Estimates from a network trained on simulations for materials that may not exist (not simulated directly):

Compound & Symmetry & Case & Method & Remark & Result \\
\hline
GaAlN$_2$ & Pmc2$_1$, No. 26 & Pd$_\text{N}$ & ML-r2SCAN with HSE06 band edges & further charges may be stable & transition level above valence band (0/-1) 2.97 eV \\
bilayer RhBr3 & - & - & ML-r2SCAN+rVV10 & this method failed a lab check & work of separation 0.227 J/m² \\
CoSb$_2$O$_6$ & P$\bar{1}$, No. 2 & - & ML-r2SCAN+U & - & bulk modulus 147 GPa \\
AgZn$_2$InS$_4$ & I$\bar{4}$2m, No. 121 & - & ML-r²SCAN & - & shear modulus 23.5 GPa \\